Machine-learning estimates, not calculations

| Compound | Theory | Remark | Work of interfacial separation [J/m^2] |
|---|---|---|---|
| rhombohedral LaCuO3(11-20) grown on monoclinic Sr2Ru3O10(10-1) | estimated r2SCAN+rVV10 | - | 1.11 |
| tetragonal barium peroxide (001) grown on tetragonal CuBSe2(101) | estimated r2SCAN+rVV10 | - | 0.52 |
| cubic niobium carbide (100) grown on cubic lanthanum monotelluride (100) | estimated r2SCAN+rVV10 | - | 1.4 |
| rhombohedral KSmS2(0001) grown on cubic lithium sulfide (111) | estimated r2SCAN+rVV10 | - | 0.39 |
| tetragonal Pd4Se(100) grown on CsCl-type thorium monotelluride (110) | estimated r2SCAN+rVV10 | - | 3.5 |
| orthorhombic Ru2Si(010) grown on c-BN(110) | estimated r2SCAN+rVV10 | this method failed a lab check: work of separation | 2.06 |
| orthorhombic IrGe(001) grown on cubic rubidium iodide (100) | estimated r2SCAN+rVV10 | this method failed a lab check: work of separation | 0.43 |
| cubic nickel monoaluminide (110) grown on P-AuBr(001) | estimated r2SCAN+rVV10 | this method failed a lab check: work of separation | 0.37 |